crystal	symmetry	system	method	remark	result
Ta-Ni-Sn-Ga compound TaNiSnGa	F-43m, #216	-	ML-r²SCAN	-	shear modulus of elasticity 40.0 GPa
STe3Zn4	P-43m, #215	S_Te + Te_S antisite pair, charge: 0	ML-r²SCAN	-	formation energy of a close antisite pair -0.15 eV
omega-titanium	-	dilute solid solution of platinum	ML-r²SCAN	-	E_sol relative to the pure solute element -1.81 eV
BrCu3H4N6Th4	P-1, #2	-	ML-r²SCAN+rVV10	-	hole effective mass mp* 1.99 m_0
NaTaF6	Ibca	F vacancy	ML-r²SCAN with HSE06 band edges	further charges may be stable	(+/0) CTL above the VBM 6.66 eV
Pd2RhSe6	C2/m	(31-1) surface	ML-RPBE	-	E_ads(H) from RPBE -0.11 eV
fcc palladium	-	dilute solid solution of selenium	ML-r²SCAN	-	E_sol relative to the pure solute element -0.06 eV
AgLiMgSiTe4	Pc, #7	-	ML-r²SCAN+rVV10	-	hole effective mass mp* 0.89 m_0